Surrogate-model predictions

Calculations on the interstitial Sn atom in the +2 charge state in YOF (R-3m) (rhombohedral) with ML-predicted r2SCAN yield a rate-limiting migration barrier of 1.82 eV.
With ML-estimated r2SCAN, we obtain for the Na_B–V_B complex in charge state -5 in cubic BN a kinetic barrier to long-range diffusion of 3.28 eV.